Estimated by a model fitted to DFT

| Formula | Space group | Case | Method | Remark | Result |
|---|---|---|---|---|---|
| β-Ga2O3 | - | single Li atom replacing Ga adjacent to a vacancy left by a missing Ga atom | ML-estimated HSE06 | - | binding energy for Li_Ga(-2) + v_Ga(-1) → Li_Ga–v_Ga(-3) -0.24 eV |
| anatase TiO2 | - | K_Ti substitutional defect as a nearest neighbour of the Ge_Ti substitutional defect | ML-estimated HSE06 | - | complex binding energy with E_F at the host's own trapped hole's level 0.52 eV |
| ZnO | - | Zr_Zn–V_Zn complex [0], wurtzite | surrogate r2SCAN | - | migration energy 1.46 eV |
| alpha-quartz SiO2 | - | complex of a Ge-on-Si substitution and a vanadium interstitial | ML-estimated HSE06 | - | binding energy (positive if they attract) (Fermi level at the conduction band's bottom) 1.21 eV |
| diamond | - | antimony in place of one carbon atom beside a chlorine atom occupying a carbon site | surrogate HSE06 | shallow levels aren't counted | (0/-1) level measured from the valence band maximum 3.59 eV |
| crystalline InGaZnO4, with Ga and Zn ordered in rows | - | B on Zn's site next to Be on In's site | ML-HSE06 | shallow levels aren't counted | transition level above valence band (+1/0) 0.62 eV |
| monoclinic HfO2 | P21/c | Se on the O site next to a N_i interstitial | surrogate HSE06 | shallow levels aren't counted | transition level above valence band (+2/+1) 1.82 eV |
| silicon | - | arsenic on the silicon site paired with a palladium atom occupying a silicon site | estimated HSE06 | - | charge-neutral pair binding energy 1.06 eV |
| GaAs | F-43m | vacancy-mediated Cl_As (V_As partner) [-1], zinc-blende | estimated r2SCAN | - | migration energy 2.51 eV |
| corundum (Al2O3) | - | N_O-Se_O complex | ML-estimated HSE06 | - | energy released by the reaction N_O(+1) + Se_O(+2) → N_O–Se_O(+3) 1.4 eV |
| 2H-MoS2 | - | vacancy on the Mo sublattice with N occupying one S site as its nearest neighbour | ML-predicted HSE06 | shallow levels aren't counted | position of the -1/-2 level above the VBM 0.9 eV |
| zinc-blende InP | F-43m | Al_In-Fe_In complex | ML-predicted HSE06 | - | complex binding energy for total charge -1 -0.04 eV |
| SiGe, ordered as zinc blende (the real alloy is random) | - | Bi at a Si site next to substitutional Re on the Si sublattice | ML-estimated HSE06 | - | reaction energy gain for Bi_Si(+1) + Re_Si(-1) → Bi_Si–Re_Si(0) 0.4 eV |
| monoclinic ZrO2 | - | Al_Zr-Li_Zr complex | surrogate HSE06 | - | binding energy for Al_Zr(-1) + Li_Zr(-1) → Al_Zr–Li_Zr(-2) 0.84 eV |
| 3C-SiC | - | Al substituting for Si in the first coordination shell of a single Au atom replacing C | ML-predicted HSE06 | shallow levels aren't counted | ε(+2/+1) above the valence band maximum 0.04 eV |
| rutile SnO2 | P42/mnm | complex of substitutional Mg on the Sn site and O at an interstitial site at nearest-neighbour separation | ML-estimated HSE06 | - | association energy for Mg_Sn(0) + O_i(+2) → Mg_Sn–O_i(+2) 1.96 eV |